Crystal & Symmetry & Functional & Predicted band gap E_g [eV] \\
\hline
RbBe2AgC2F10 & C2/c & ML-r²SCAN & 4.25 \\